Estimates, from a fitted model

Columns: ML-estimated band gap [electron-volts]; ML-estimated fusion temperature [kelvin]; ML-estimated high-frequency dielectric constant; ML-estimated formation energy [eV/atom]; ML-estimated average volume per atom [Å³]
ZnFeSe₃O₈ = 2.69 920 3.97 -1.2 13.71
Na₃MoS₀.₉ClO₃.₁ = 3.92 980 2.86 -1.9 18.58
Tm₂ZnO₄ (thulium zinc oxide) = 4.68 2200 3.63 -3.3 13.56
Ba₃Al₂N₄ (barium aluminum nitride) = 2.42 1700 5.5 -1.1 17.76
Sb1.9Bi0.1O3 = 3.10 950 5.1 -1.4 16.62
Cd5Ga2Se8 = 1.90 1300 6.3 -0.71 26.6
Zn0.48Hg2.52P2 = 0.73 710 14.4 -0.03 22.2
SrBe2Sb2 = 0.75 1500 10.5 -0.46 23.3
KBa₂F₇ (potassium barium fluoride) = 2.70 880 2.57 -3.3 17.07
Ag₃NbS₄ (silver niobium sulfide) = 2.44 1100 4.93 -0.52 25.1
CuAl₂.₇₆Ga₀.₂₄N₂S₂ = 3.09 1700 5.1 -1.2 14.31
SeC4N4 = 3.99 390 3.09 0.59 16.03
CdCu2(PSe3)2 = 1.80 930 8.0 -0.29 22.8
Na₂CdZr₂S₆ = 2.23 1300 5.8 -1.5 23.2
Cs₄Ag₂.₄Cu₀.₆Bi₉S₁₇ = 0.82 1000 9.7 -0.55 27.7
SrPNO₂ = 5.84 1600 3.18 -2.5 13.61
MgOsF₆ (magnesium osmium fluoride) = 2.19 880 2.37 -2.6 13.01
Ta4Bi2O11 = 2.73 1800 5.9 -2.6 13.42
H₄CS₀.₀₄N₁.₉₆O = 5.78 410 2.42 -0.41 9.15
Cs₂In₂Br₆ (cesium indium bromide) = 2.32 740 3.73 -1.4 37.3
Sm₃BSe₃O₃ = 2.00 1600 5.8 -2.7 19.29
KCa₂Ta₃O₁₀ (potassium calcium tantalum oxide) = 3.91 1900 3.86 -3.1 13.80
PIF₀.₀₄Br₅.₉₆ = 2.16 350 4.87 -0.32 34.3
K₃CaAg₇S₆ (potassium calcium silver sulfide) = 1.64 1200 5.6 -0.77 22.8
Fe₂SiTe₄ = 0.45 1000 14.0 -0.21 25.0
Hg₃PSbSe₃ = 1.31 690 10.9 -0.17 26.6
Cu2.48InS4Zn0.52 = 1.22 1200 7.3 -0.55 19.55
Na0.4Li0.6Br = 7.03 800 2.85 -1.8 23.4
K3Ga3Sn7Se20 = 1.96 930 6.2 -0.68 29.1
Li₂Cd₀.₉₈Zn₀.₀₂GeS₄ = 3.16 1200 4.57 -1.0 21.1
Ag₀.₈Cu₀.₂PBaSe₃ = 2.13 1100 6.5 -0.9 26.8
Hf6In5Ag3Se21 = 1.16 1300 8.7 -1.0 25.4